ML estimates for known or invented materials (not calculations)

| compound | space group | system | functional | remark | result |
|---|---|---|---|---|---|
| Fr2NaRhCl6 | Fm-3m, #225 | - | ML-r2SCAN+rVV10 | - | estimated band gap 1.87 eV |
| a-Si0.68Zn0.18Al0.14O0.875N0.583 | - | - | ML-r2SCAN+rVV10 | a learned potential made the glass | density 3.10 g/cm³ |
| Mg6Cd4SnAs7P | P-1 | Sb on Sn's site | ML-HSE06 | further charges may be stable | transition level above valence band (+1/0) 0.92 eV |
| K3Nd(CO3)3 | Ama2, #40 | - | ML-r2SCAN | - | electronic permittivity 2.55 |
| FeTe2 | Pnnm | N on Te's site, in the growth that favours it most | ML-r2SCAN with HSE06 band edges | further charges may be stable | formation energy with Fermi level in mid gap 4.48 eV |
| Si4H6O3 | P21/c, #14 | - | ML-r2SCAN+rVV10 | - | mean electron mass 1.63 electron masses |
| Ba4SrCl10 | R-3m | - | ML-r2SCAN+rVV10 | - | mean electron mass 0.89 electron masses |
| PdBi2 on AlGaN2(0001) | - | - | ML-r2SCAN with HSE06 band edges | this method failed a lab check | electron barrier 1.47 eV |
| SbNH3F6 | C2/c, #15 | (100) slab | ML-r2SCAN+rVV10 | - | ionization potential 9.80 eV |
| cubic Lu2Ti2O7 (110)/rhombohedral Ge4As2Te7 (0001) interface | - | - | ML-r2SCAN+rVV10 | this method failed a lab check | work of separation 0.28 J/m² |
| K in Ru at 550 K | - | - | ML-r2SCAN | - | free energy of segregation to grain boundaries -1.74 eV |
| GaAs/In0.1875Ga0.8125As0.5P0.5 on GaAs(110) | - | - | ML-HSE06+SOC | this method failed a lab check | electron barrier from the first layer into the second 0.07 eV |
| CoAl(110) on MgO(110) (rock salt structure) | - | - | ML-r2SCAN+rVV10 | this method failed a lab check | work of separation 2.05 J/m² |
| HfCd4SiTe8 | Pnma, #62 | - | ML-r2SCAN+rVV10 | - | mean electron mass 0.89 electron masses |
| BaRaMn2O6 | Pm-3m, #221 | - | ML-r2SCAN+U, with HSE06's ε∞ | - | static permittivity 70 |
| rhombohedral GeTe (11-20)/hexagonal GaN (11-20) heterostructure | - | - | ML-r2SCAN+rVV10 with HSE06 band edges | - | valence offset (film less substrate) 2.15 eV |
| Cs2Mg3Be12Te10Se9 | Fdd2, #43 | - | ML-r2SCAN+rVV10, without spin-orbit coupling, averaged at 300 K, over all directions | - | mean hole mass 0.93 mₑ |
| Hf3Si2 on 3C-SiC (100) | - | - | ML-r2SCAN with HSE06 band edges | this method failed a lab check | electron barrier 0.41 eV |
| Zn6H10BrN3 | C2/c, #15 | - | ML-HSE06 | - | estimated band gap 3.62 eV |
| AgPbF3 | Pnma, #62 | - | ML-HSE06 | - | estimated band gap 4.20 eV |
| amorphous 39.9Ga2O3–32.2WO3–28GeO2 (mol%) | - | - | ML-r2SCAN | a learned potential made the glass | static dielectric constant 9.1 |
| junction between Si0.46875Ge0.53125 and In0.3125Ga0.6875As (substrate: Ge(110)) | - | - | ML-HSE06+SOC | this method failed a lab check | electron barrier from the first layer into the second -0.13 eV |
| Ga2AlN3 | Imm2, #44 | Ga-site Si (Si(Ga)) | ML-HSE06 | further charges may be stable | transition level above valence band (+1/0) 3.74 eV |
| P42/mnm RuO2(101) on I4122 CdAs2(100) | - | - | ML-r2SCAN+rVV10 with HSE06 band edges | this method failed a lab check | electron barrier 0.36 eV |
| Mo2Sb2C | P63/mmc | - | ML-r2SCAN | - | mean linear thermal expansion at 300 K 8.3 ppm/K |
| Sr3CdNi2W2O12 | Cc, #9 | - | ML-r2SCAN+U and HSE06 | - | electronic permittivity 4.38 |
| ThIn2 | P6/mmm, #191 | (11-22) slab | ML-r2SCAN | - | surface energy 0.95 J/m² |
| TiPd6Cu5 | Cmmm, #65 | (100) slab | ML-r2SCAN | - | work function 4.72 eV |
| junction between PbHf0.5Ge0.5O3 and KTaO3 (substrate: BaSnO3(001)) | - | - | an ML model of a dielectric-dependent hybrid+SOC | this method failed a lab check | electron barrier from the first layer into the second -0.37 eV |
| zirconium (Zr) | P63/mmc, #194 | dilute limit of Sr doping | ML-r2SCAN | - | heat of solution from its element 1.94 eV |
| LuMo5ReSe2S6 | P1, #1 | interstitial Cu atom (Cu(i)), in the growth environment that most promotes this defect | ML-r2SCAN+rVV10 with HSE06 band edges | further charges may be stable | formation energy with Fermi level in mid gap 1.04 eV |
| Li3Zr15Sc3V4S31 | P31, #144 | - | ML-r2SCAN+rVV10, quasi-harmonic to first order | - | mean linear thermal expansion at 300 K by r2SCAN 9.7 10⁻⁶/K |